Predictions of a model fitted to DFT (not calculations)

| crystal | space group | functional | birefringence at long wavelengths |
|---|---|---|---|
| tetragonal K2NaZrOF5 | I4mm | ML-r2SCAN shifted to the HSE06 gap | 0.082 |
| rhombohedral BiAlF6 | R-3 | ML-r2SCAN shifted to the HSE06 gap + spin-orbit coupling | 0.0069 |
| monoclinic Lu3SbO3 | C2/m | ML-r2SCAN shifted to the HSE06 gap | 0.66 |
| trigonal YGeNbO6 | P-31c | ML-r2SCAN shifted to the HSE06 gap + spin-orbit coupling | 0.105 |
| orthorhombic K2Zr2O5 | Pnna | ML-r2SCAN shifted to the HSE06 gap | 0.039 |
| triclinic K2Pu3Tl4Br6Cl12 | P-1 | ML-r2SCAN+rVV10 shifted to the HSE06 gap | 0.107 |
| orthorhombic C10H8PbCl2N2 | Pban | ML-r2SCAN+rVV10 shifted to the HSE06 gap | 0.31 |
| monoclinic CsRb(SH)2 | Pm | ML-r2SCAN+rVV10 shifted to the HSE06 gap | 0.0167 |
| K3PO3S | R3c | ML-r2SCAN shifted to the HSE06 gap | 0.070 |
| trigonal Na2RuCdH6 | P-3m1 | ML-r2SCAN shifted to the HSE06 gap | 0.29 |
| monoclinic BaTiS3 | C2/m | ML-r2SCAN+rVV10 shifted to the HSE06 gap | 0.34 |
| C16H19BrO3 | P-1 | ML-r2SCAN+rVV10 shifted to the HSE06 gap | 0.204 |